Machine-learning estimates, not calculations

Formula; Theory; Work of separation [J/m²]
fcc Pb(111) covered by B2 YAg(110); surrogate r2SCAN+rVV10; 1.65
F-43m CuCl(100) on P63mc GaN(10-10); surrogate r2SCAN+rVV10; 0.92